These calculated values have been blurred a little, so none is exact

{"compound": "monoclinic HfO2", "system": "nearest-neighbour configuration of Sn substituting for Hf and S at a site normally held by O", "method": "approximate HSE06", "remark": "the host may rearrange around S_O–Sn_Hf(+6); S_O–Sn_Hf(+6) may not be converged; a level of S_O–Sn_Hf may be missing", "transition level above valence band (+6/+4) [eV]": 1.67}
{"compound": "β-Ga2O3", "space_group": "C2/m", "system": "N_O-Zn_Ga pair", "method": "approximate HSE06", "transition level for +3/+2 relative to the VBM [eV]": 1.14}